Q: What does ML-r2SCAN+rVV10 give for C14H15BiO2 [Aea2]?
A: The energy offset between the first and second valence bands is 0.014 eV.

Task: estimate the ML-r2SCAN+rVV10 result for Gd2BeB2O7 [P-421m].
Answer: energy offset between the first and second valence bands 0.000 eV

Q: What does ML-r²SCAN give for SiAs4O12 [P21/c]?
A: The energy offset between the first and second valence bands is 0.002 eV.

Q: What does ML-r²SCAN give for MgZnGeO4 [P4122]?
A: The energy offset between the first and second valence bands is 0.008 eV.

Task: estimate the ML-r²SCAN result for Sr2Y2Al3TaO12 [P-1].
Answer: energy offset between the first and second valence bands 0.012 eV

Q: What does ML-r²SCAN give for RbKHgF4 [P21/m]?
A: The energy offset between the first and second valence bands is 0.005 eV.

Task: estimate the ML-r²SCAN result for Zn3B7O13F [R3c].
Answer: energy offset between the first and second valence bands 0.003 eV

Task: estimate the ML-r2SCAN+rVV10 result for C5H8F4N2O [C2/c].
Answer: energy offset between the first and second valence bands 0.001 eV

Q: What does ML-r²SCAN give for Zn3TeS2 [Cc]?
A: The energy offset between the first and second valence bands is 0.022 eV.

Q: What does ML-r²SCAN give for RbLi2AsO4 [I-42m]?
A: The energy offset between the first and second valence bands is 0.009 eV.

Task: estimate the ML-r2SCAN+rVV10 result for ZnInGaPo3S [P1].
Answer: energy offset between the first and second valence bands 0.037 eV

Q: What does ML-r2SCAN+rVV10 give for Rb2Pb2O3 [C2/c]?
A: The energy offset between the first and second valence bands is 0.806 eV.

Q: What does ML-r²SCAN give for ordered Tm2Se1.5S1.5 [C2/m]?
A: The energy offset between the first and second valence bands is 0.134 eV.

Task: estimate the ML-r2SCAN+rVV10 result for Sc2GeSe4 [C2/m].
Answer: energy offset between the first and second valence bands 0.767 eV

Q: What does ML-r²SCAN give for ordered LiTa0.25Nb0.75O3 [R3]?
A: The energy offset between the first and second valence bands is 0.000 eV.

Q: What does ML-r2SCAN+rVV10 give for C10H6O2N2F6 [P-1]?
A: The energy offset between the first and second valence bands is 0.228 eV.

Task: estimate the ML-r2SCAN+rVV10 result for C13H14FClN2 [P-1].
Answer: energy offset between the first and second valence bands 0.023 eV

Task: estimate the ML-r2SCAN+rVV10 result for Rb3CeIn2Sb2TeS11 [I-4].
Answer: energy offset between the first and second valence bands 0.305 eV

Task: estimate the ML-r2SCAN+rVV10 result for BaBiS2H [P4/nmm].
Answer: energy offset between the first and second valence bands 0.034 eV

Q: What does ML-r2SCAN+rVV10 give for ordered K0.5Na0.5HgCl3 [R-3]?
A: The energy offset between the first and second valence bands is 0.002 eV.

Task: estimate the ML-r²SCAN result for RbAsO3 [P212121].
Answer: energy offset between the first and second valence bands 0.000 eV

Task: estimate the ML-r²SCAN result for Ba7Ag2Al6F34 [C2/m].
Answer: energy offset between the first and second valence bands 0.000 eV

Q: What does ML-r2SCAN+rVV10 give for CeP2O6F2 [P-3m1]?
A: The energy offset between the first and second valence bands is 0.319 eV.

Q: What does ML-r²SCAN give for CuAgAs16O44 [P21/m]?
A: The energy offset between the first and second valence bands is 0.012 eV.

Q: What does ML-r²SCAN give for MgGeP [I4122]?
A: The energy offset between the first and second valence bands is 0.280 eV.

Task: estimate the ML-r2SCAN+rVV10 result for C9H21O4P [P63].
Answer: energy offset between the first and second valence bands 0.000 eV

Q: What does ML-r2SCAN+rVV10 give for C7H5Br2GaO [P212121]?
A: The energy offset between the first and second valence bands is 0.000 eV.

Q: What does ML-r²SCAN give for Co2YNbO6 [Fm-3m]?
A: The energy offset between the first and second valence bands is 0.002 eV.

Task: estimate the ML-r²SCAN result for CaMg5S6 [C2/m].
Answer: energy offset between the first and second valence bands 0.003 eV

Q: What does ML-r²SCAN give for BaCaAg2N2 [P-3m1]?
A: The energy offset between the first and second valence bands is 0.003 eV.

Q: What does ML-r²SCAN give for YTaO4 [P21/c]?
A: The energy offset between the first and second valence bands is 0.028 eV.

Task: estimate the ML-r²SCAN result for BiBO4 [P2/c].
Answer: energy offset between the first and second valence bands 0.020 eV